Task: estimate the ML-r2SCAN+rVV10 with HSE06 band edges result for Rh (001) on a PbF<sub>2</sub> (111) (fluorite structure) substrate.
Answer: electron barrier 2.75 eV

Q: What does ML-r2SCAN+rVV10 with HSE06 band edges give for Cd (0001) on a K-terminated KMgF<sub>3</sub> (001) (cubic perovskite structure) substrate?
A: The electron barrier is 4.78 eV.

Task: estimate the ML-r2SCAN+rVV10 with HSE06 band edges result for TiN(001) on SnO2-ended BaSnO3(001) (cubic perovskite structure).
Answer: electron barrier -0.70 eV

Q: What does ML-r2SCAN+rVV10 with HSE06 band edges give for Ba (110) on a Nb<sub>2</sub>O<sub>5</sub> (111) (B-type pentoxide structure) substrate?
A: The electron barrier is 0.24 eV.

Task: estimate the ML-r2SCAN+rVV10 with HSE06 band edges result for Au (001) on a BP (110) (zinc blende structure) substrate.
Answer: electron barrier 1.29 eV

Task: estimate the ML-r2SCAN+rVV10 with HSE06 band edges result for TiN (001) on a HfO<sub>2</sub> (001) (baddeleyite structure) substrate.
Answer: electron barrier 1.23 eV

Task: estimate the ML-r2SCAN+rVV10 with HSE06 band edges result for CuZn (110) on a SrF<sub>2</sub> (111) (fluorite structure) substrate.
Answer: electron barrier 3.59 eV

Q: What does ML-r2SCAN+rVV10 with HSE06 band edges give for Ta (110) on an AlPO<sub>4</sub> (10−12) (berlinite structure) substrate?
A: The electron barrier is 2.82 eV.

Task: estimate the ML-r2SCAN+rVV10 with HSE06 band edges result for Cd(0001) on SrF2(111) (fluorite structure).
Answer: electron barrier 3.25 eV

Task: estimate the ML-r2SCAN+rVV10 with HSE06 band edges result for Na(110) on BeO(11−20) (wurtzite structure).
Answer: electron barrier 3.53 eV

Q: What does ML-r2SCAN+rVV10 with HSE06 band edges give for Nb(110) on MgCO3(10−14) (calcite structure)?
A: The electron barrier is 2.14 eV.

Task: estimate the ML-r2SCAN+rVV10 with HSE06 band edges result for Mg(0001) on PbWO4(101) (scheelite structure).
Answer: electron barrier 1.07 eV

Q: What does ML-r2SCAN+rVV10 with HSE06 band edges give for Cr (110) on a TeO<sub>2</sub> (100) (paratellurite structure) substrate?
A: The electron barrier is 1.84 eV.

Task: estimate the ML-r2SCAN+rVV10 with HSE06 band edges result for Co (0001) on a WO<sub>3</sub> (010) (monoclinic tungsten trioxide structure) substrate.
Answer: electron barrier -0.05 eV

Q: What does ML-r2SCAN+rVV10 with HSE06 band edges give for Sb (0001) on a TiO<sub>2</sub> (110) (brookite structure) substrate?
A: The electron barrier is 0.55 eV.

Q: What does ML-r2SCAN+rVV10 with HSE06 band edges give for Y(0001) on InTaO4(010) (wolframite structure)?
A: The electron barrier is 1.06 eV.